Output of a DFT surrogate for materials that may not exist (not calculations)

We ran ML-r2SCAN+D3 on amorphous Ge16Ga12Te61Se11 (remark: a learned potential made the glass) and found that its per-atom formation energy is -0.08 eV per atom.
We ran ML-r2SCAN+rVV10 with HSE06 band edges on monolayer SnSe on Ir(110) (remark: this method failed a lab check) and found that its electron injection barrier is 0.58 eV.
We ran ML-r2SCAN+rVV10 on BL GaBiP2S6 (SG #148) (remark: this method failed a lab check) and found that its work of adhesion (Wad) is 0.251 J m⁻².
We ran ML-r2SCAN+rVV10 on hafnium carbide (100) on top of hafnium (0001) (remark: this method failed a lab check) and found that its ideal work of separation (W_sep) is 3.43 J m⁻².
When Au vacancy (V(Au)) diffusion in Au2Bi2Cd3BeS8 (space group #2) (ion charge: 2, path: the easiest) is calculated with ML-HSE06 on a learned potential's paths, the activation energy for migration is 0.95 eV.
We ran ML-r2SCAN meta-GGA on a dilute Rh dopant in type-VIII clathrate elemental tin and found that its solution enthalpy referenced to the pure solute element is 0.33 eV.
We ran an ML model of a dielectric-dependent hybrid + SOC on the β-(AlxIn1−x)2O3 (x = 0.75)/β-(AlxGa1−x)2O3 (x = 0.75) interface on a (010) β-Al0.5Ga1.5O3 substrate (remark: this method failed a lab check) and found that its band offset VBM(β-Al1.5In0.5O3) − VBM(β-Al1.5Ga0.5O3) is -0.09 eV.
When Fm-3m LiF(100) on Ibam SiSe2(110) is calculated with ML-r2SCAN+rVV10 with HSE06 band edges, the band offset VBM(LiF) − VBM(SiSe2) is -3.26 eV.